Learned estimates of DFT results for possibly hypothetical materials:

Formula  Space group  System  Theory  Remark  Result
KGaO2  I-42d  -  ML-evGW0  -  estimated VBM–CBM gap 6.24 eV
tetragonal BeGeSb2  I-42d  -  ML-HSEsol  -  total (electronic + ionic) dielectric constant 13.5
monoclinic PdH2Se4O14  P2_1/c  (111) surface plane, from the bulk band edges  ML-HSE06  -  IP 8.71 eV
Sr2SnSbP  P21/m  -  ML-r²SCAN+rVV10  -  shear modulus G 15.3 GPa
tetragonal Al5N4  I-4m2  (111) surface plane  ML-r2SCAN  -  workfunction 3.36 eV
MgAu on InGaP2(001)  -  -  ML-r2SCAN  -  interfacial energy γ 0.56 J m⁻²
monoclinic Ba2LaIrO6  P2_1/c  -  ML-r2SCAN  -  estimated VBM–CBM gap 0.04 eV
tetragonal Cu2InBSe4  I-42m  -  ML-r²SCAN and r²SCAN+rVV10  -  total (electronic + ionic) dielectric constant 12.0
β-(InxGa1−x)2O3 (x = 0.125)–β-AlGaO3 heterointerface, (−201) orientation, at the in-plane lattice constant of β-AlGaO3  -  -  an ML model of a dielectric-dependent hybrid + SOC  this method failed a lab check  VBO (β-In0.25Ga1.75O3 − β-AlGaO3) 0.41 eV
tetragonal As2S5  P4/n  neutral S monovacancy, S-rich  ML-r²SCAN+U  -  defect formation enthalpy ΔHf 0.39 eV
tetragonal SrCa11  P4/mmm  -  ML-r2SCAN  -  estimated VBM–CBM gap 0.00 eV
amorphous Ge0.42As0.22Te0.33Se0.03  -  -  an ML model of a learned potential  -  ρ_mass 5.16 g cm⁻³